Output of a DFT surrogate for known or invented materials (not calculations)

ML-r2SCAN run on Th2MgCdO6 (space group P42/n, No. 86) finished: B0 = 151 GPa
ML-r2SCAN run on Y15TaSi16 (space group Cmm2, No. 35) finished: B0 = 93 GPa
ML-r2SCAN run on LaSc7Pd14Rh8Au2 (space group I-43m, No. 217) finished: B0 = 163 GPa
ML-r2SCAN run on K7Mg3NbGe3O15 (space group P21/c, No. 14) finished: B0 = 67 GPa
ML-PBEsol run on NaTiAl2 (space group Fm-3m, No. 225) finished: B0 = 64 GPa
ML-r2SCAN+rVV10 run on La4Y13Au2S15 (space group I4/mmm) finished: B0 = 91 GPa
ML-r2SCAN+rVV10 run on Sc3Si4Bi3 (space group P21/c, No. 14) finished: B0 = 64 GPa
ML-r2SCAN run on KTl2PO4 (space group Pmn21, No. 31) finished: B0 = 26.2 GPa